Estimates, from a fitted model

Columns: ML-estimated Debye temperature [K]; ML-estimated mean atomic volume [Å³/atom]
Mg₁.₂Ti₀.₈N₂, 715 10.27
Ce2 Ge2 Mn7 N5, 439 12.80
Ni3 Si1 Sr1 (P4/nmm, #129), 303 15.77
Sc0.946Fe3.934Al7.68Ga0.32, 546 14.39
Hf3 Sb1, 184 21.6
Zn₁₁Co₀.₅₁Pd₁.₄₉, 324 14.40
EuCu2P2, 296 16.87
Zr₀.₅₇Ru₀.₄₃, 314 18.14
Mg1 Pd2 Yb1, 200 18.22
Gd4Pd1.78Mg0.22, 170 26.5
Ni12Sb5 (I4/m), 316 13.69
VTiHf, 212 18.06
Ni2 Si2 Sm3 (Pbcm, #57), 291 20.2
Fe1 Sc1 Si1, 472 15.14
PIr, 344 14.25
LiCaGdAl2Ge3, 322 20.7